Estimated by a model fitted to DFT

{"compound": "quartz-type GeO2", "system": "lutetium at a germanium site beside hafnium at a germanium site", "method": "ML-estimated HSE06", "binding energy (Fermi level at mid-gap) [eV]": 0.07}
{"compound": "3C-SiC", "space_group": "F-43m", "system": "Ga on Si's site next to interstitial Cl", "method": "ML-HSE06", "charge-conserving binding energy for Ga_Si(-1) + Cl_i(+1) → Ga_Si–Cl_i(0) [eV]": 0.86}
{"compound": "monoclinic HfO2", "system": "Lu on Hf's site next to interstitial N", "method": "estimated HSE06", "defect-pair binding energy for Lu_Hf(-1) + N_i(+1) → Lu_Hf–N_i(0) [eV]": 0.55}
{"compound": "wurtzite AlN", "system": "Hf substituting for Al paired with Sn at an Al site", "method": "ML-HSE06", "binding energy for all-neutral constituents [eV]": 1.74}
{"compound": "β-Ga2O3", "space_group": "C2/m", "system": "substitutional Lu on the Ga site adjacent to a single Li interstitial", "method": "ML-predicted HSE06", "binding energy (positive if they attract) (Fermi level at the conduction band's bottom) [eV]": 0.06}
{"compound": "zinc-blende AlAs", "system": "Na at an Al site next to a H interstitial", "method": "ML-HSE06", "charge-neutral pair binding energy [eV]": 2.28}
{"compound": "silicon", "system": "N_i-Ni_i pair", "method": "estimated HSE06", "binding energy evaluated at the conduction band's bottom [eV]": 0.86}
{"compound": "zinc-blende InP", "system": "nearest-neighbour pair of a single F atom replacing P and Si substituting for In", "method": "surrogate HSE06", "binding energy when E_F lies at the valence band's top [eV]": -0.17}
{"compound": "cubic BN", "system": "Ga_B-Mo_B pair", "method": "ML-predicted HSE06", "neutral-state association energy [eV]": 0.25}
{"compound": "rhombohedral LaAlO3", "system": "Ca on La's site next to W on La's site", "method": "ML-estimated HSE06", "binding energy (positive if they attract) (Ca_La(-1) + W_La(+3) → Ca_La–W_La(+2)) [eV]": 0.53}
{"compound": "alpha-quartz SiO2", "space_group": "P3221", "system": "complex of Cu at an interstitial site and a vacancy left by a missing Si atom at nearest-neighbour separation", "method": "ML-estimated HSE06", "fixed-charge binding energy (q = -3) [eV]": 5.4}
{"compound": "rutile TiO2", "system": "S on O's site next to interstitial H", "method": "ML-HSE06", "binding energy of the neutral pair [eV]": -0.04}
{"compound": "cubic CeO2", "system": "C-on-Ce substitution paired with In on the Ce sublattice at nearest-neighbour distance", "method": "ML-predicted HSE06", "energy released by the reaction C_Ce(+1) + In_Ce(-1) → C_Ce–In_Ce(0) [eV]": 0.8}
{"compound": "zinc-blende CdTe", "system": "one Na atom in place of a host Cd atom immediately neighbouring B occupying one Cd site", "method": "ML-estimated HSE06", "neutral binding energy [eV]": 1.97}
{"compound": "rutile SnO2", "system": "Al on Sn's site next to B on Sn's site", "method": "estimated HSE06", "binding energy with the Fermi level at the valence band's top [eV]": 0.89}
{"compound": "bulk 2H-WSe2", "system": "first-neighbour pair formed by a single W atom replacing Se and a single F atom replacing Se", "method": "ML-predicted HSE06", "fixed-charge binding energy (q = -1) [eV]": 0.32}
{"compound": "zinc-blende GaAs", "system": "Zn on Ga's site next to interstitial Be", "method": "estimated HSE06", "energy lowering upon pairing, Zn_Ga(-1) + Be_i(+2) → Zn_Ga–Be_i(+1) [eV]": 0.94}
{"compound": "α-Al2O3", "space_group": "R-3c", "system": "Li on the Al site next to substitutional O on the Al sublattice", "method": "ML-predicted HSE06", "binding energy (positive if they attract) (Li_Al(+1) + O_Al(+2) → Li_Al–O_Al(+3)) [eV]": 1.43}
{"compound": "C", "space_group": "Fd-3m", "system": "Al_C-In_C pair", "method": "estimated HSE06", "stabilization energy of the pair in Al_C(-1) + In_C(-1) → Al_C–In_C(-2) [eV]": -2.47}
{"compound": "hexagonal La2O3", "system": "B on La's site next to interstitial H", "method": "ML-predicted HSE06", "energy gain upon B_La(-2) + H_i(-1) → B_La–H_i(-3) [eV]": 0.6}
{"compound": "bixbyite In2O3", "system": "La on In's site next to Sn on In's site", "method": "ML-estimated HSE06", "binding energy in the neutral charge state [eV]": 0.07}
{"compound": "zircon (ZrSiO4)", "system": "La_Zr-Zn_Zr pair", "method": "ML-HSE06", "binding energy, neutral complex from neutral partners [eV]": 0.88}
{"compound": "InGaZnO4", "space_group": "P2/m", "system": "complex of Zn occupying one Ga site and Fe on the Zn sublattice at nearest-neighbour separation, an ordered alloy", "method": "surrogate HSE06", "stabilization energy of the pair in Fe_Zn(0) + Zn_Ga(-1) → Fe_Zn–Zn_Ga(-1) [eV]": 0.06}
{"compound": "Hf0.5Zr0.5O2 in hafnia's polar orthorhombic form, with Hf and Zr in alternate (001) planes", "system": "Fe on the Zr sublattice paired with the N_O substitutional defect at nearest-neighbour distance", "method": "ML-HSE06", "pair binding energy (Fe_Zr(-1) + N_O(+1) → Fe_Zr–N_O(0)) [eV]": 0.84}